Output of a DFT surrogate for real and hypothetical materials (not first-principles results)

ML-r2SCAN predicts that glassy 88SiO2–12ZnO (mol%) (remark: a learned potential made the glass) has a static dielectric constant of 4.40.
ML-r2SCAN gives glassy 61.6ZnO–16.3In2O3–22.1WO3 (mol%) (remark: a learned potential made the glass) a static dielectric constant of 15.5.